Machine-learning estimates, not calculations

- PuBr3-type DyCl3(001)/cubic SrZrO3(100) interface: surrogate r²SCAN+rVV10 work of separation 0.45 J/m^2
- orthorhombic Cu3Sn(100)/orthorhombic Hf3AlN(021) interface: surrogate r²SCAN+rVV10 work of separation 3.22 J/m^2